# ML estimates for real and hypothetical materials

Crystal  Symmetry  Functional  Cohesive energy with spin-orbit coupling [eV/atom]
BaSn<sub>3</sub>Ge  #8  ML-r²SCAN  3.27
Y<sub>5</sub>SnTe<sub>4</sub>  #139  ML-r2SCAN+rVV10  4.86
Mg<sub>4</sub>NiAuIn<sub>2</sub>  #187  ML-r²SCAN  2.71
Au<sub>5</sub>In<sub>2</sub>Al  #8  ML-r²SCAN  3.44
NiBTe4  P2/m  ML-r2SCAN+rVV10  3.38
Hf<sub>2</sub>Bi<sub>2</sub>H<sub>8</sub>Se<sub>8</sub>N<sub>3</sub>  #173  ML-r2SCAN+rVV10  3.72
Sr<sub>4</sub>PoTe<sub>3</sub>H<sub>12</sub>I<sub>12</sub>  #11  ML-r2SCAN+rVV10  2.54
Ag<sub>3</sub>Bi<sub>3</sub>MnS<sub>8</sub>  #166  ML-r2SCAN+rVV10  3.18